compound; space group; theory; remark; result
R3c Ac₃PSe₃(112̄0) covered by Fm3̄m Ca(110); -; ML-r2SCAN+rVV10 with HSE06 band edges; this method failed a lab check; electron barrier -0.1 eV
amorphous Hf0.6Si0.4O1.24N0.31 on GaN; -; ML-r2SCAN with hybrid band edges; "a learned potential made the glass; this method failed a lab check"; electron barrier 2.1 eV
amorphous Si71Al20Y9 oxynitride with 41% N; -; ML-r2SCAN+rVV10; a learned potential made the glass; formation energy -2.2 eV/atom
K₃₆Rb₇HfAsSe₂₂; P2₁/m, #11; ML-HSEsol; -; electronic permittivity 3.3